crystalline NbLa–a-ZrO₂ interface, with 4.5 interfacial O atoms per nm²; ML-DFT-r2SCAN (remark: a learned potential made the glass); unrelaxed work of adhesion: 3.87 J m⁻²